These calculated values have been blurred a little, so none is exact

## α-Al2O3 [R-3c], (F_O + C_O) complex
approximate HSE06 results
remark: C_O–F_O(+4) may not be converged
complex binding energy (positive if bound) for C_O^{•••} + F_O^{•} ⇌ (C_O–F_O)^{••••}: -0.79 eV